This document contains no calculations or measurements, only machine-learned estimates of what each named method would give. Some random noise has been added.

[ML-predicted DFT-HSE06] The association energy (positive = bound) for neutral pair from neutral constituents for a Co atom occupying an Al lattice site paired with Ta at an interstitial site in rhombohedral LaAlO3 is 6.5 eV.
In the ML-predicted DFT-HSE06 description of H on S's site next to P on S's site in 2H-MoS2 (P63/mmc), the association energy (isolated defects minus complex) for neutral defects is 0.9 eV.
The ML-predicted DFT-HSE06 data give the binding energy (positive if they attract) (between neutral defects) for a pair made of an arsenic substitutional on oxygen and a bismuth substitutional on oxygen in α-quartz GeO2 as about 0.7 eV.
ML-predicted DFT-HSE06 puts the binding energy of the complex (neutral defects, positive if bound) for interstitial Cr next to interstitial Nb in 3C-SiC (F-43m) at 2.7 eV.
Density functional theory with ML-predicted DFT-HSE06 puts the association energy (positive means attraction) for neutral pair from neutral constituents for the $\mathrm{Mg_{In}}$–$\mathrm{Se_{As}}$ complex in CuAu-I ordered In$_{0.5}$Ga$_{0.5}$As (modeled as an ordered alloy) at about 1.5 eV.
As for Cr on Zn's site next to interstitial Cu in zinc-blende ZnSe (F-43m), the binding energy (positive if they attract) (between neutral defects) with ML-predicted DFT-HSE06 comes out at 0.96 eV.
As for a H atom occupying an O lattice site complexed with a Ru interstitial (H_O–Ru_i) in α-quartz GeO2, the E_bind (neutral pair from neutral constituents, positive means attraction) with ML-predicted DFT-HSE06 comes out at about 3.63 eV.
Turning to a defect pair of a missing aluminum atom and a boron substitutional on aluminum in θ-aluminum(III) oxide (C2/m), the ML-predicted DFT-HSE06 binding energy (positive if they attract) (between neutral defects) amounts to 0.9 eV.
Result for a vacancy–Ru defect pair (Va<sub>P</sub>–Ru<sub>i</sub>) in zinc-blende InP, ML-predicted DFT-HSE06 level, association energy for neutral defects (positive if bound): about 2.3 eV.
Turning to interstitial Al next to interstitial Sc in cubic Y2O3 (Ia-3), the ML-predicted DFT-HSE06 association energy (neutral pair from neutral constituents, energy released on pairing) amounts to 0.06 eV.
What does ML-predicted DFT-HSE06 give for the pair binding energy for neutral pair from neutral constituents (isolated defects minus complex) of Ti-site Zn adjacent to Sr-site Zr in antiferrodistortive O3SrTi? about 4.3 eV.
We report the ML-predicted DFT-HSE06 binding energy (positive if they attract) (between neutral defects) for the (Sb_{Zn} + Te_{O}) complex in InGaZnO4 (indium gallium zinc oxide) (P2/m, ordered mixed crystal) as -0.34 eV.
For the binding energy of the complex (> 0 is attractive) for neutral pair from neutral constituents for the Ru-Cr pair (Ru_C–Cr_i) in diamond (C), the ML-predicted DFT-HSE06 value is 3.8 eV.
Density functional theory with ML-predicted DFT-HSE06 puts the Eb (neutral pair from neutral constituents, positive = bound) for a pair made of lithium at an interstitial site and a vanadium dopant on a gallium site in beta-Ga2O3 at 0.5 eV.
According to ML-predicted DFT-HSE06, the pairing energy (neutral defects, positive means attraction) for a complex of a substitutional C impurity at the As site and a substitutional Ni impurity at the B site in cubic BAs (F-43m, no. 216) equals about 1.5 eV.
ML-predicted DFT-HSE06 predicts the binding energy (positive if they attract) (between neutral defects) for the Sb_O–Ti_i pair in tetragonal SrTiO3 (I4/mcm, No. 140) to be 3.3 eV.
